Predictions of a model fitted to DFT for materials that may not exist (not simulated directly):

crystal	space group	functional	estimated band-gap energy [eV]
ClLiMg2Se4	Cm	ML-GW (G0W0@r²SCAN)	2.50
CuInP2Sr	Pbcm	ML-DFT-HSE06	0.92
Bi2Cl7HNi	P21	ML-DFT-HSE06	3.98
Al2ZnGe2PbSe8	P2	ML-DFT-HSE06	2.14
K2NaNiLa6	Fm-3m	ML-DFT-HSE06	0.00
VF3·2H2O	P21/c	ML-DFT-HSE06	3.67
Ag6O8SSi	I41/amd	ML-DFT-HSE06	0.96
KRbGdTl2PoI5	P2/m	ML-DFT-HSE06	2.53